Pd$_{5}$In$_{3}$/SiGe(110) metal-semiconductor junction by ML-DFT (r2SCAN) -> interface energy per unit area 0.43 J m⁻²